Rough figures, taken from calculations and perturbed at random.

For indium replacing silicon at site 1 (surrounded by 2 Ge and 2 Si) in atomic layer 2 of sample 3 of an amorphous Ni0.50(Si,Ge)0.50 contact on Si0.5Ge0.5, the electron Schottky barrier shift Δφ_Bn expected from approximate r²SCAN (VASP, relaxed, spin orbit: False) is 0.14 eV.
For wide sample 3 of the a-Ti0.50(Si,Ge)0.50/Si0.5Ge0.5 contact stack with P in place of Si in the film (site 19, coordination shell of 7 Ti, 1 Ge and 1 Si), we find the approximate HSE06 (VASP, unrelaxed) electron Schottky barrier shift Δφ_Bn to be about 0.17 eV.
For the electron Schottky barrier shift Δφ_Bn of As for Ge in the film (site 5, with 2 Ti, 2 Ge and 2 Si as neighbours) at a contact of amorphous Ti0.50(Si,Ge)0.50 on Si0.5Ge0.5, sample 11, approximate r²SCAN (VASP, relaxed) yields about 0.04 eV.
According to approximate HSE06 (Ansatz, unrelaxed), the electron Schottky barrier shift Δφ_Bn for phosphorus in place of germanium at site 3, coordinated to 4 Ti and 2 Si, inside the amorphous Ti0.33(Si,Ge)0.67 layer contacting the Si0.5Ge0.5 substrate (sample 3) equals -0.1 eV.
For Sb for Ge in plane 4 (site 3, with 1 Ge and 3 Si as neighbours) at a contact of amorphous Ti0.50(Si,Ge)0.50 on Si0.5Ge0.5, sample 4, approximate HSE06 + SOC gives the electron Schottky barrier shift Δφ_Bn as about -0.35 eV.
Going by approximate r²SCAN (VASP, relaxed, k points: 4, spin orbit: False), the electron Schottky barrier shift Δφ_Bn for tin in place of germanium at site 1, coordinated to 4 Ni and 2 Si, inside the amorphous Ni0.50(Si,Ge)0.50 layer contacting the Si0.5Ge0.5 substrate (sample 2) should be about -0.1 eV.
Going by approximate HSE06 + SOC, the electron Schottky barrier shift Δφ_Bn for the phosphorus impurity in a cavity of the amorphous Ti0.50Si0.50 overlayer at its contact with the silicon substrate (site 1, neighbouring 3 Ti and 3 Si, sample 23) should be 0.1 eV.
